{"compound": "Cu2Sr2O5", "space_group": "Pna21", "system": "(001) surface plane", "method": "ML-r²SCAN+U+rVV10", "surface energy per unit area [J m-2]": 0.76}
{"compound": "La4Y4ZrGaS7", "space_group": "I4/m", "system": "(001) surface", "method": "ML-r2SCAN meta-GGA", "surface energy per unit area [J m-2]": 0.69}
{"compound": "VTiMg3", "space_group": "I4132", "system": "(110) surface plane", "method": "ML-r2SCAN meta-GGA", "surface energy per unit area [J m-2]": 1.09}
{"compound": "PbGe3", "space_group": "P-4m2", "system": "(102) surface", "method": "ML-r²SCAN+rVV10", "surface energy per unit area [J m-2]": 0.77}
{"compound": "CdBi2S4", "space_group": "Fd-3m", "system": "(310) surface plane", "method": "ML-r2SCAN meta-GGA", "surface energy per unit area [J m-2]": 0.37}
{"compound": "CaNb2O6", "space_group": "P21/c", "system": "(001) surface", "method": "ML-r2SCAN meta-GGA", "surface energy per unit area [J m-2]": 1.04}
{"compound": "CaSr2RhO5", "space_group": "Immm", "system": "(001) surface", "method": "ML-r2SCAN meta-GGA", "surface energy per unit area [J m-2]": 0.95}
{"compound": "Co3Pt5", "space_group": "C2/c", "system": "(010) surface", "method": "ML-r2SCAN meta-GGA", "surface energy per unit area [J m-2]": 1.94}
{"compound": "Au5Na3Se4", "space_group": "R-3m", "system": "(10-17) surface plane", "method": "ML-r2SCAN meta-GGA", "surface energy per unit area [J m-2]": 0.29}
{"compound": "Zr2Co2Ga", "space_group": "Immm", "system": "(123) surface", "method": "ML-r2SCAN meta-GGA", "surface energy per unit area [J m-2]": 1.91}
{"compound": "YAl9Cu5Se20", "space_group": "C2/m", "system": "(20-3) surface plane", "method": "ML-r2SCAN meta-GGA", "surface energy per unit area [J m-2]": 0.35}
{"compound": "Ga2Co3Sc", "space_group": "Cmmm", "system": "(151) surface plane", "method": "ML-r2SCAN meta-GGA", "surface energy per unit area [J m-2]": 1.80}
{"compound": "NiPtBi4", "space_group": "P21/c", "system": "(001) surface", "method": "ML-r2SCAN meta-GGA", "surface energy per unit area [J m-2]": 0.63}
{"compound": "PtGd3", "space_group": "Pnma", "system": "(112) surface plane", "method": "ML-DFT (PBEsol)", "surface energy per unit area [J m-2]": 1.06}
{"compound": "Fe2O5", "space_group": "C2/c", "system": "(310) surface", "method": "ML-r2SCAN meta-GGA", "surface energy per unit area [J m-2]": 0.72}
{"compound": "ordered GaAs0.25P0.75", "space_group": "I-42m", "system": "(110) surface plane", "method": "ML-r2SCAN meta-GGA", "surface energy per unit area [J m-2]": 0.87}
{"compound": "CdGe(BO3)2", "space_group": "R-3", "system": "(0001) surface", "method": "ML-r2SCAN meta-GGA", "surface energy per unit area [J m-2]": 1.04}
{"compound": "PdCu5CoMg6", "space_group": "Immm", "system": "(015) surface plane", "method": "ML-r2SCAN meta-GGA", "surface energy per unit area [J m-2]": 1.30}
{"compound": "Nb3NiS6", "space_group": "P6322", "system": "(10-11) surface plane", "method": "ML-r²SCAN+D4", "surface energy per unit area [J m-2]": 1.18}
{"compound": "LiTi7", "space_group": "Fm-3m", "system": "(111) surface", "method": "ML-r2SCAN meta-GGA", "surface energy per unit area [J m-2]": 1.74}
{"compound": "MnHgNaS3", "space_group": "C2", "system": "(021) surface plane", "method": "ML-r2SCAN meta-GGA", "surface energy per unit area [J m-2]": 0.29}
{"compound": "VMg2N3", "space_group": "Cmc21", "system": "(100) surface plane", "method": "ML-r2SCAN meta-GGA", "surface energy per unit area [J m-2]": 1.38}
{"compound": "Mn3Ga", "space_group": "R-3m", "system": "(0001) surface plane", "method": "ML-r2SCAN meta-GGA", "surface energy per unit area [J m-2]": 1.40}
{"compound": "ordered Sr0.75Ca0.25Te", "space_group": "Cmmm", "system": "(201) surface plane", "method": "ML-r2SCAN meta-GGA", "surface energy per unit area [J m-2]": 0.33}